Estimated by a model fitted to DFT

cobalt distannide (110) (I4/mcm) with a Cu3Sn(001) (Pmmn) overlayer was studied in estimated r2SCAN+rVV10, where its work of separation equals 2.01 J/m².

Within estimated r2SCAN+rVV10, the nickel(111)–Mo-ended dimolybdenum boride (001) interface (remark: this method has passed no lab check, and failed one on pairs that react) is found to have a work of separation of 4.94 J/m².

holmium oxide (110) (Ia-3) with a gallium antimonide (110) (F-43m) overlayer was studied in estimated r2SCAN+rVV10, where its work of separation equals 0.51 J/m².

nickel diantimonide (010) (Pnnm) with an aluminum(100) (Fm-3m) overlayer was studied in estimated r2SCAN+rVV10, where its work of separation equals 1.26 J/m².

niobium nitride (10-11) (P-6m2) with a dimolybdenum carbide (111) (Pbcn) overlayer was studied in estimated r2SCAN+rVV10, where its work of separation equals 4.3 J/m².

the palladium(111)–magnesium carbonate (10−14) interface was studied in estimated r2SCAN+rVV10 (remark: this method failed a lab check: a work of adhesion's change between two substrates), where its work of separation equals 0.66 J/m².

Within estimated r2SCAN+rVV10, scandium dodecaboride (100) (Fm-3m) with a tantalum hemicarbide (0001) (P-3m1) overlayer is found to have a work of separation of 4.98 J/m².

Within estimated r2SCAN+rVV10, Ti5Te4(100) (I4/m) with a bismuth iridate (110) (Fd-3m) overlayer is found to have a work of separation of 2.77 J/m².

Pm-3m LaPd3(100) on P4/mcc NbTe4(100) was studied in estimated r2SCAN+rVV10, where its work of separation equals 2 J/m².

Within estimated r2SCAN+rVV10, P-4m2 InGaAs2(100) [zincblende (110)] on I-42d AgAlS2(103) is found to have a work of separation of 0.76 J/m².

Within estimated r2SCAN+rVV10, Pt3Te4(0001) (R-3m) with a PtTe(0001) (R-3m) overlayer is found to have a work of separation of 0.69 J/m².

indium monoselenide (0001) (R3m) with a Nb4O5(201) (P42/nmc) overlayer was studied in estimated r2SCAN+rVV10 (remark: this method failed a lab check: work of separation), where its work of separation equals 0.72 J/m².